Surrogate-model predictions for known or invented materials (not calculations):

Zn₂SiO₄ phase IV, Ga-on-Si substitution (GaSi) / an ML model of the study of a defect (r2SCAN, against HSE06's band edges, with one trapped carrier's self-interaction removed) (remark: further charges may be stable) / energy of formation of the defect with the Fermi energy at the gap centre, in the growth limit that favours it 1.6 eV
La₆Ta₂Zn₃Ge₃I₄O₂₀ (P2), Ge-on-Zn antisite (GeZn), in the growth that favours it most / ML-r2SCAN with HSE06 band edges (remark: further charges may be stable) / ΔHf (EF = E_VBM + Eg/2) 1.3 eV
Ra₂Ca₂Bi₂S (I4/mmm), Pb-on-Bi substitution (PbBi), in the growth that favours it most / ML-r2SCAN+rVV10 with HSE06 band edges (remark: further charges may be stable) / ΔHf (EF = E_VBM + Eg/2) 0.5 eV
podlesnoite (BaCa₂(CO₃)₂F₂), Y-on-Ba substitution (YBa), in the growth that favours it most / ML-r2SCAN with HSE06 band edges (remark: further charges may be stable) / ΔHf (EF = E_VBM + Eg/2) 1.2 eV
Sb₂OSe₂ (P1̄), Se vacancy (VSe), in the growth that favours it most / ML-r2SCAN+rVV10 with HSE06 band edges (remark: further charges may be stable) / ΔHf (EF = E_VBM + Eg/2) 0.8 eV
Nb₂Se₉ (P1̄), P-on-Se substitution (PSe), in the growth that favours it most / ML-r2SCAN+rVV10 with HSE06 band edges (remark: further charges may be stable) / ΔHf (EF = E_VBM + Eg/2) 1.0 eV
MgCd₂O₇ (P2/m), H in an interstitial position (Hᵢ) / an ML model of the study of a defect (r2SCAN, against HSE06's band edges) (remark: further charges may be stable) / energy of formation of the defect with the Fermi energy at the gap centre, in the growth limit that favours it 0.4 eV
YBiO₃ (R3c), H in an interstitial position (Hᵢ) / an ML model of the study of a defect (r2SCAN, against HSE06's band edges) (remark: further charges may be stable) / energy of formation of the defect with the Fermi energy at the gap centre, in the growth limit that favours it 0.7 eV
Gd₂Ta₄O₁₁ (C2/c), P-on-O substitution (PO) / an ML model of the study of a defect (r2SCAN, against HSE06's band edges, with one trapped carrier's self-interaction removed) (remark: further charges may be stable) / energy of formation of the defect with the Fermi energy at the gap centre, in the growth limit that favours it 2.4 eV
InAl2P3 (Pca21), Ta on Al's site / an ML model of the study of a defect (r2SCAN, against HSE06's band edges) (remark: further charges may be stable) / energy of formation of the defect with the Fermi energy at the gap centre, in the growth limit that favours it 2.7 eV
Ga₃AlO₆ (P1̄), H in an interstitial position (Hᵢ) / an ML model of the study of a defect (r2SCAN, against HSE06's band edges) (remark: further charges may be stable) / energy of formation of the defect with the Fermi energy at the gap centre, in the growth limit that favours it 0.3 eV
BN (P6₃mc), Cu in an interstitial position (Cuᵢ) / an ML model of the study of a defect (r2SCAN, against HSE06's band edges) (remark: further charges may be stable) / energy of formation of the defect with the Fermi energy at the gap centre, in the growth limit that favours it 8.7 eV
WO(P2O7) (C2/m), interstitial H, in the growth that favours it most / ML-r2SCAN+rVV10 with HSE06 band edges (remark: further charges may be stable) / ΔHf (EF = E_VBM + Eg/2) -0.6 eV
Sc₂NHCl₂ (Ibam), Te-on-N substitution (TeN) / an ML model of the study of a defect (r2SCAN, against HSE06's band edges) (remark: further charges may be stable) / energy of formation of the defect with the Fermi energy at the gap centre, in the growth limit that favours it 3.0 eV
MgGa2SiAs4 (I-42m), P on Si's site, in the growth that favours it most / ML-r2SCAN with HSE06 band edges (remark: further charges may be stable) / ΔHf (EF = E_VBM + Eg/2) 1.1 eV
Na₄SnTe₄ (P6̄), Sn vacancy (VSn), in the growth that favours it most / ML-r2SCAN with HSE06 band edges (remark: further charges may be stable) / ΔHf (EF = E_VBM + Eg/2) 1.5 eV
Sc₂O₃ (Ia3̄), F-on-O substitution (FO), in the growth that favours it most / ML-r2SCAN with HSE06 band edges (remark: further charges may be stable) / ΔHf (EF = E_VBM + Eg/2) -1.6 eV
ErAl₃SiC₄ (P6₃/mmc), Al vacancy (VAl), in the growth that favours it most / ML-r2SCAN with HSE06 band edges (remark: further charges may be stable) / ΔHf (EF = E_VBM + Eg/2) 4.2 eV
MgBeSn₂As₄ (I4̄), Sn vacancy (VSn), in the growth that favours it most / ML-r2SCAN+rVV10 with HSE06 band edges (remark: further charges may be stable) / ΔHf (EF = E_VBM + Eg/2) 1.7 eV
Al₂In₂Ga₂Cu₂Se₅S₅ (C2/c), Mo-on-Ga substitution (MoGa), in the growth that favours it most / ML-r2SCAN with HSE06 band edges (remark: further charges may be stable) / ΔHf (EF = E_VBM + Eg/2) 1.7 eV
Ca₅Ge₃O₁₁ (P1̄), Tb-on-Ca substitution (TbCa), in the growth that favours it most / ML-r2SCAN with HSE06 band edges (remark: further charges may be stable) / ΔHf (EF = E_VBM + Eg/2) -0.5 eV
CdZnS₂ (P3m1), In-on-Cd substitution (InCd), in the growth that favours it most / ML-r2SCAN+rVV10 with HSE06 band edges (remark: further charges may be stable) / ΔHf (EF = E_VBM + Eg/2) -0.4 eV
KAlSiO4 (Pna21), Al on Si's site, in the growth that favours it most / ML-r2SCAN with HSE06 band edges (remark: further charges may be stable) / ΔHf (EF = E_VBM + Eg/2) 0.4 eV
AgCuHgSiTe₄ (I4̄), Co-on-Cu substitution (CoCu), in the growth that favours it most / ML-r2SCAN with HSE06 band edges (remark: further charges may be stable) / ΔHf (EF = E_VBM + Eg/2) 0.8 eV
Be₂Si₂As₃P (C2), P-on-As antisite (PAs), in the growth that favours it most / ML-r2SCAN with HSE06 band edges (remark: further charges may be stable) / ΔHf (EF = E_VBM + Eg/2) 0.0 eV
Al4C2SeS (I-4), Mg on Al's site, in the growth that favours it most / ML-r2SCAN with HSE06 band edges (remark: further charges may be stable) / ΔHf (EF = E_VBM + Eg/2) 2.6 eV
Ba₂AlNbO₆ (Fm3̄m), S in an interstitial position (Sᵢ) / an ML model of the study of a defect (r2SCAN, against HSE06's band edges, with one trapped carrier's self-interaction removed) (remark: further charges may be stable) / energy of formation of the defect with the Fermi energy at the gap centre, in the growth limit that favours it 6.2 eV
Li₂TaNbO₆ (R3), Sc-on-Nb substitution (ScNb) / an ML model of the study of a defect (r2SCAN, against HSE06's band edges, with one trapped carrier's self-interaction removed) (remark: further charges may be stable) / energy of formation of the defect with the Fermi energy at the gap centre, in the growth limit that favours it 0.4 eV
Rh₄SiO₈ (C2/m), interstitial Si (Siᵢ), in the growth that favours it most / ML-r2SCAN with HSE06 band edges (remark: further charges may be stable) / ΔHf (EF = E_VBM + Eg/2) 5.4 eV
Hf7AsO16 (P1), Sc on As's site / an ML model of the study of a defect (r2SCAN, against HSE06's band edges) (remark: further charges may be stable) / energy of formation of the defect with the Fermi energy at the gap centre, in the growth limit that favours it 0.2 eV
CaMg₂₁Pa₂Cd₇S₃₄ (C2/c), Ce-on-Cd substitution (CeCd), in the growth that favours it most / ML-r2SCAN+rVV10 with HSE06 band edges (remark: further charges may be stable) / ΔHf (EF = E_VBM + Eg/2) 0.8 eV
Ag₂HfBr₂Cl₄ (P2/c), S-on-Cl substitution (SCl) / an ML model of the study of a defect (r2SCAN+rVV10, against HSE06's band edges) (remark: further charges may be stable) / energy of formation of the defect with the Fermi energy at the gap centre, in the growth limit that favours it 0.5 eV